| Compound | Space group | Functional | Unscreened plasma frequency [eV] |
|---|---|---|---|
| Y3Hf3Mn2Co9Ir7 | P-31m | ML-r²SCAN | 2.52 |
| Mg5Pt6Zn | Immm | ML-r²SCAN | 6.65 |
| Na3Eu6Hf4Ge2Ru3O22 | P21/c | ML-r²SCAN | 0.42 |
| Pd3CrTe8 | C2/m | ML-r2SCAN+rVV10 | 3.74 |
| TiNb2Cr | P4/mmm | ML-r²SCAN | 5.41 |
| Ca4Co2PtAg | R-3m | ML-r²SCAN | 2.76 |
| MgTi3Ni4 | Pm | ML-r²SCAN | 2.63 |
| La5Y2In4 | Pcca | ML-r²SCAN | 1.65 |
| Sc4Mg5In | C2/m | ML-r²SCAN | 2.88 |
| Y3Cu2Al7 | Cmmm | ML-r²SCAN | 4.17 |
| Zr6In2ON | I4/mmm | ML-r²SCAN | 2.68 |
| ZrNbCr4 | F-43m | ML-r²SCAN | 4.42 |
| NbNi2Zn | Fm-3m | ML-r²SCAN | 4.16 |
| Hf3Mg2Nb6GaPt10 | P21/m | ML-r²SCAN | 3.20 |
| LaUMn2Sn2Se12 | Pmmn | ML-r2SCAN+rVV10 | 2.20 |
| TaIr3B4 | P63/m | ML-r²SCAN | 3.14 |